Predictions of a model fitted to DFT for real and hypothetical materials:

We ran ML-r2SCAN on amorphous silicon lanthanum aluminum oxide (La/(Si+La+Al) = 0.42, Al/(Si+La+Al) = 0.11) (remark: a learned potential made the glass) and found that its formation energy is -3.33 eV/atom.
When MoNi4 deposited on SiGe(110) is calculated with ML-r2SCAN, the interface energy is -0.22 J/m².
We ran ML-r2SCAN on the (0001) facet of trigonal ZnTaWN3 (space group P3m1) and found that its surface energy is 1.57 J/m2.
When Ta2AlC deposited on Si(111) is calculated with ML-r2SCAN, the interface energy is 0.60 J/m².